Neural-network predictions for possibly hypothetical materials (not calculations):

Q: What does ML-r2SCAN give for Mg8Be4CdHg3S16 in I-4, #82?
A: The high-frequency dielectric constant ε∞ (r2SCAN) is 4.86.

Task: estimate the ML-r2SCAN result for Ba3Be6V6Se16S8 in P-3, #147.
Answer: high-frequency relative permittivity 7.72

Task: estimate the ML-r2SCAN result for RbAg2PS4 in I-42m, #121.
Answer: high-frequency dielectric constant ε∞ (r2SCAN) 5.25

Q: What does ML-HSE06 give for Bi2NiFeO6 in R3, #146?
A: The high-frequency relative permittivity is 8.1.

Q: What does ML-r2SCAN give for Mg5TeSe3S in R-3m, #166?
A: The high-frequency dielectric constant ε∞ (r2SCAN) is 6.05.

Task: estimate the ML-r2SCAN result for Hf2ZrSiPtPbO11 in P-1, #2.
Answer: high-frequency dielectric constant ε∞ (r2SCAN) 4.81

Q: What does ML-r2SCAN give for Al4SbP3 in P-43m, #215?
A: The high-frequency relative permittivity is 8.2.

Task: estimate the ML-r2SCAN result for Si2H2S3 in P-42_1c, #114.
Answer: high-frequency dielectric constant ε∞ (r2SCAN) 3.67

Task: estimate the ML-r2SCAN result for Hg4Y2BiBF16 in P1, #1.
Answer: high-frequency dielectric constant ε∞ (r2SCAN) 3.07

Q: What does ML-HSE06 give for MgInGaSe2S2 in C2, #5?
A: The high-frequency relative permittivity is 5.22.

Q: What does ML-r2SCAN give for HfOS in P3m1, #156?
A: The high-frequency dielectric constant ε∞ (r2SCAN) is 6.24.

Task: estimate the ML-r2SCAN result for PrHS in P2_1, #4.
Answer: high-frequency dielectric constant ε∞ (r2SCAN) 6.91

Task: estimate the ML-r²SCAN and r²SCAN+rVV10 result for CaGa2Si2O8 in P-1.
Answer: high-frequency relative permittivity 2.75

Q: What does ML-HSE06 give for Sb2TeS2 in R-3m, #166?
A: The high-frequency relative permittivity is 19.4.

Q: What does ML-HSE06 give for Cs7Y7SnS16 in Cc?
A: The high-frequency relative permittivity is 4.42.

Q: What does ML-HSE06 give for LaOH in R-3m?
A: The high-frequency relative permittivity is 4.27.

Q: What does ML-HSE06 give for Cd3Se2O9 in P6_3/mmc, #194?
A: The high-frequency relative permittivity is 3.20.

Q: What does ML-r2SCAN give for ZrSi7O16 in Immm, #71?
A: The high-frequency dielectric constant ε∞ (r2SCAN) is 3.54.

Task: estimate the ML-HSE06 result for Rb8Tb7EuPd8O24 in P213.
Answer: high-frequency relative permittivity 4.29

Q: What does ML-HSE06 give for MgNiSiO4 in Imma?
A: The high-frequency relative permittivity is 3.31.

Task: estimate the ML-HSE06 result for BiFeO3 in Pnma, #62.
Answer: high-frequency relative permittivity 7.00

Q: What does ML-r2SCAN give for C14H10N4O6S in P-1, #2?
A: The high-frequency dielectric constant ε∞ (r2SCAN) is 3.31.

Task: estimate the ML-r2SCAN result for Sr3Pu2P2W2O20 in I-4, #82.
Answer: high-frequency relative permittivity 3.63

Q: What does ML-r2SCAN give for ScHgO2Br in R3?
A: The high-frequency dielectric constant ε∞ (r2SCAN) is 5.02.

Q: What does ML-r2SCAN give for KH4Ge2PO6 in P21?
A: The high-frequency relative permittivity is 2.58.

Task: estimate the ML-r²SCAN0 result for Ba2PrNbS3O3 in P-1, #2.
Answer: high-frequency relative permittivity 4.63

Task: estimate the ML-r²SCANh result for Sr2LaRuO6 in C2/m, #12.
Answer: high-frequency relative permittivity 4.89

Task: estimate the ML-HSE06 result for C7H9NOS in P2_1/c, #14.
Answer: high-frequency relative permittivity 2.89

Q: What does ML-r2SCAN give for Na2AgPS4 in I-42m, #121?
A: The high-frequency dielectric constant ε∞ (r2SCAN) is 4.69.

Task: estimate the ML-r2SCAN result for SrCeN3 in C2/m, #12.
Answer: high-frequency dielectric constant ε∞ (r2SCAN) 11.1

Q: What does ML-r2SCAN give for TaTl3Cd2O8 in Imm2?
A: The high-frequency relative permittivity is 6.26.

Q: What does ML-r²SCAN+U give for Sc2MoO6 in C2/c?
A: The high-frequency relative permittivity is 4.94.